# Properties predicted by machine learning for materials that may not exist (not first-principles results)

ML-r2SCAN gives amorphous SiO2/HfO2 with a mixed-oxide dipole layer (50% Po, 50% Th) (remark: a learned potential made the glass; this method failed a lab check; the HfO2 is largely crystalline) a threshold shift of -0.785 V.

ML-r2SCAN gives amorphous SiO2/HfO2 with a mixed-oxide dipole layer (75% Lu, 25% Sc) (remark: a learned potential made the glass; this method failed a lab check; the HfO2 is largely crystalline) a threshold shift of -0.216 V.

ML-r2SCAN gives amorphous SiO2/HfO2 with an oxide layer of 50% Ga and 50% Hg (remark: a learned potential made the glass; this method failed a lab check; the HfO2 is largely crystalline) a threshold shift of -0.460 V.

ML-r2SCAN predicts that amorphous SiO2/HfO2 with a mixed-oxide dipole layer (75% La, 25% Eu) (remark: a learned potential made the glass; this method failed a lab check; the HfO2 is largely crystalline) has a threshold shift of -0.597 V.

ML-r2SCAN predicts that amorphous SiO2/HfO2 with a mixed-oxide dipole layer (75% Ce, 25% Ti) (remark: a learned potential made the glass; this method failed a lab check; the HfO2 is largely crystalline) has a threshold shift of -0.449 V.

ML-r2SCAN predicts that amorphous SiO2/HfO2 with an oxide layer of 75% Ca and 25% Ti (remark: a learned potential made the glass; this method failed a lab check; the HfO2 is largely crystalline) has a threshold shift of -0.660 V.

ML-r2SCAN predicts that amorphous SiO2/HfO2 with an oxide layer of 50% Ag and 50% Sr (remark: a learned potential made the glass; this method failed a lab check; the HfO2 is largely crystalline) has a threshold shift of -1.169 V.

ML-r2SCAN gives amorphous SiO2/HfO2 with a mixed-oxide dipole layer (75% Sc, 25% Ge) (remark: a learned potential made the glass; this method failed a lab check; the HfO2 is largely crystalline) a threshold shift of -0.119 V.

ML-r2SCAN predicts that amorphous SiO2/HfO2 with a mixed-oxide dipole layer (75% Al, 25% U) (remark: a learned potential made the glass; this method failed a lab check; the HfO2 is largely crystalline) has a threshold shift of 0.090 V.

ML-r2SCAN predicts that amorphous SiO2/HfO2 with a mixed-oxide dipole layer (50% Ge, 50% Ra) (remark: a learned potential made the glass; this method failed a lab check; the HfO2 is largely crystalline) has a threshold shift of -0.783 V.

ML-r2SCAN gives amorphous SiO2/HfO2 with an oxide layer of 75% P and 25% Mo (remark: a learned potential made the glass; this method failed a lab check; the HfO2 is largely crystalline) a threshold shift of -0.457 V.

ML-r2SCAN predicts that the amorphous SiO2/HfO2 interface with 10.9×10¹⁴ cations per cm² (50% Ag, 50% Sr) added as an oxide layer (remark: a learned potential made the glass; this method failed a lab check; the HfO2 is largely crystalline) has a threshold shift of -1.169 V.

ML-r2SCAN predicts that amorphous SiO2/HfO2 with an oxide layer of 75% Be and 25% Mo (remark: a learned potential made the glass; this method failed a lab check; the HfO2 is largely crystalline) has a threshold shift of 0.077 V.

ML-r2SCAN predicts that the amorphous SiO2/HfO2 interface with 3.6×10¹⁴ cations per cm² (50% Al, 50% La) added as an oxide layer (remark: a learned potential made the glass; this method failed a lab check; the HfO2 is largely crystalline) has a threshold shift of -0.351 V.

ML-r2SCAN predicts that amorphous SiO2/HfO2 with a mixed-oxide dipole layer (75% Al, 25% Ra) (remark: a learned potential made the glass; this method failed a lab check; the HfO2 is largely crystalline) has a threshold shift of -0.332 V.

ML-r2SCAN gives amorphous SiO2/HfO2 with a mixed-oxide dipole layer (75% Ho, 25% Ac) (remark: a learned potential made the glass; this method failed a lab check; the HfO2 is largely crystalline) a threshold shift of -0.411 V.